To the reader: each result here is what a machine-learned model estimates the named functional would give, not a calculation or measurement. Some random noise has been added.

The segregation energy (minimum dopant energy over interface sites minus its energy within the semiconductor) obtained with surrogate r2SCAN for B at an interstitial site sitting between the HfRh (relaxed from COD 1522742) film and the Si(111) surface (remark: an idealized interface) is -2.32 eV.
This section concerns a single vanadium interstitial at the interface of SiGe(001) with an overlayer of Pt3Si (cementite type) (remark: an idealized interface), whose best-site segregation energy (interface minus semiconductor interior) in surrogate r2SCAN is -2.31 eV.
Going by surrogate r2SCAN, the solute segregation energy (energy with the dopant at its preferred interface site less that with it in the semiconductor) for Cu at an interstitial site at an interface site in the RuB2/Ge(001) stack (remark: an idealized interface) should be -1.86 eV.
With surrogate r2SCAN, the best-site segregation energy (interface minus semiconductor interior) for B on the Si sublattice at an interface site in the Gd3Si5/Si(110) stack (remark: an idealized interface) is about -1.2 eV.
The short answer is that the surrogate r2SCAN segregation energy (best interface site versus semiconductor bulk, negative values favour pile-up) for Zn on the Si sublattice at the interface between TiAl2 and Si(111) (remark: an idealized interface) is about -2.6 eV.
Entry for an extra C atom between lattice sites at the interface that SiGe(001) forms with Rh (remark: an idealized interface): surrogate r2SCAN interfacial segregation energy = about -1.9 eV.
Applied to the Nb_i defect at an interface site in the HfGe2/Si(110) stack (remark: an idealized interface), surrogate r2SCAN gives the dopant segregation energy (positive if the dopant prefers the semiconductor interior to every interface site) as about -2.0 eV.
Applied to an extra Pt atom between lattice sites at the interface that Ge(110) forms with Li (remark: an idealized interface), surrogate r2SCAN gives the segregation energy per atom (most stable interface position minus a position inside the semiconductor) as -2.1 eV.
The surrogate r2SCAN data give the dopant segregation energy for interstitial Mo located at the SiGe(001)/Os boundary (remark: an idealized interface) as -2.1 eV.
Surrogate r2SCAN puts the dopant segregation energy (positive if the dopant prefers the semiconductor interior to every interface site) for the In_Si substitutional defect at the plane of contact between CuAl and Si(001) (remark: an idealized interface) at about -1.5 eV.
For Be on a host lattice site at the interface that SiGe(001) forms with ZrGe (remark: an idealized interface), the interfacial segregation energy at the surrogate r2SCAN level of theory is about -0.87 eV.
In the surrogate r2SCAN description of an interstitial Fe atom at the junction of TaB2 (AlB2 type) and Si(111) (remark: an idealized interface), the segregation energy (final minus initial energy as the dopant leaves the semiconductor interior for the best interface site) is -2.4 eV.
The surrogate r2SCAN functional places the segregation energy per dopant atom for Ni at an interstitial site at the interface between Nb and Ge(001) (remark: an idealized interface) at -1.7 eV.
With the surrogate r2SCAN functional, the interfacial segregation energy for Lu (hcp) on Si(111) with one H atom in an interstitial position at the interface (remark: an idealized interface) works out to -1.3 eV.
In this work, the segregation energy (best interface site versus semiconductor bulk, negative values favour pile-up) for C at a site normally held by Si at the interface that Si(001) forms with YSb (remark: an idealized interface) at the surrogate r2SCAN level is -0.19 eV.
For the segregation energy (negative when the best interface site is more stable than a site inside the semiconductor) for a single B atom replacing Si at the interface that Si(001) forms with LaC2 (remark: an idealized interface), the surrogate r2SCAN value is about -1.25 eV.
If surrogate r2SCAN is used for a single Zr interstitial placed at the Lu5Si3-on-Si(001) interface (remark: an idealized interface), the resulting minimum segregation energy (interface minus semiconductor interior, at the most favourable site) is -2.2 eV.
At the surrogate r2SCAN level, the dopant segregation energy (best interface site relative to the semiconductor interior, negative if the interface is preferred) for amorphous Zn0.7Zr0.3O1.3 on Si(001) with Be substituting for Si at the interface (remark: an idealized interface; a learned potential made the glass) is about -1.4 eV.
